Estimated by a model fitted to DFT

## film of Bi2O3(010) on rhombohedral Ga2O3(01-12)
estimated r²SCAN+rVV10 results
work per unit area to separate the interface into two free surfaces: 0.61 J/m²

## film of Ba2ZrO4(001) on AlSb(100)
estimated r²SCAN+rVV10 results
work per unit area to separate the interface into two free surfaces: 1.44 J/m²

## CuZn(110) on NbC(110) (rock salt structure)
estimated r²SCAN+rVV10 results
remark: this method has passed no lab check, and failed one on pairs that react
reversible work per unit area to separate the interface into two free surfaces: 3.02 J/m²

## Fm-3m La(100) on F-43m ZnS(100)
estimated r²SCAN+rVV10 results
remark: this method failed a lab check: work of separation
work per unit area to separate the interface into two free surfaces: 2.87 J/m²

## film of V3Ge(111) on Ti5Si4(100)
estimated r²SCAN+rVV10 results
work per unit area to separate the interface into two free surfaces: 4.61 J/m²

## Fm-3m Xe(111) on Fdd2 Ag2O3(010)
estimated r²SCAN+rVV10 results
work per unit area to separate the interface into two free surfaces: 0.31 J/m²

## Cu(111)/Si2N2O(110) (sinoite structure)
estimated r²SCAN+rVV10 results
remark: this method failed its lab check
reversible work per unit area to separate the interface into two free surfaces: 1.67 J/m²

## film of Ti5Al2C3(0001) on Tm(0001)
estimated r²SCAN+rVV10 results
work per unit area to separate the interface into two free surfaces: 3.19 J/m²

## film of GeS(100) on SrCl2(111)
estimated r²SCAN+rVV10 results
work per unit area to separate the interface into two free surfaces: 0.26 J/m²

## P63/mmc Ti(0001) on P4/mmm NbRu(110)
estimated r²SCAN+rVV10 results
work per unit area to separate the interface into two free surfaces: 4.9 J/m²

## film of PtCoO2(0001) on TaB(010)
estimated r²SCAN+rVV10 results
work per unit area to separate the interface into two free surfaces: 6.95 J/m²

## film of Ta2Ni(110) on cubic CuI(111)A
estimated r²SCAN+rVV10 results
remark: this method failed a lab check: work of separation
work per unit area to separate the interface into two free surfaces: 2.22 J/m²